Estimates, from a fitted model

Columns: ML-estimated Debye temperature [K]; ML-estimated H_V [GPa]; ML-estimated thermal conductivity [W/m·K]
CaBa2As2 is 200 2.3 1.14
ordered Sn0.5Si0.5O2 is 570 12 19.6
Y-Cu-In compound YCu0.99In1.01 is 290 3.9 22.8
magnesium palladium silicide MgPd5Si is 310 4.9 42.4
LiGe3Pd is 260 4.1 24.2
P4Pd3O16 (C2/m) is 410 8 11.2
SrLi3Mn2SbP2 is 310 3.9 2.75
Ti2PdIn8 is 220 2.1 19.1
Ag0.99Cu0.01 is 230 1.1 427
tin chromium oxide Sn4Cr2O is 240 3.0 3.33
Ca2Co2CuAs2O2 (I4/mmm) is 290 5.5 3.69
Os4P2Pt is 280 11 10.9
Cr1.65Fe0.35As is 360 6.0 2.94
Zr-Au compound Zr0.66Au0.34 is 260 2.7 26.1
silver arsenide AgAs2 is 210 2.3 3.97
PbTe0.5Se0.3465Tb0.0035S0.15 is 170 0.48 1.01
YbNiSi2 is 370 6.3 21.6
Ga2BiSb (I-42d) is 230 2.6 7.2
BaGeSn is 220 2.4 3.06
Mo0.83W0.17S0.28Se1.72 is 260 4.0 18.3
Sm-Rh-Ni compound SmRh1.84Ni0.16 is 260 5.6 15.1
Sc-La-Al compound Sc0.4La0.6Al3 is 430 2.9 32.4
barium iridium silicide BaIr2Si2 is 280 8 19.5
Er3Mg2F13 is 400 3.3 3.22